Machine-learning estimates, not calculations

Crystal, Functional, Remark, Separation work [J m-2]
CrB(010)/RbO(001), estimated r2SCAN+rVV10, this method failed a lab check: work of separation, 0.49